Machine-learning estimates, not calculations

Q: What does ML-HSE06 hybrid DFT give for the complex formed by Al on a lattice site and Cu at an interstitial site (Al_Ge–Cu_i) in Ge?
A: The E_b (positive means attraction) for neutral pair from neutral constituents is 1.17 eV.

Q: What does surrogate HSE06 hybrid DFT give for the complex formed by a monovacancy and vanadium at an interstitial site in Si?
A: The E_b (positive means attraction) for Fermi level in the middle of the gap is 2.65 eV.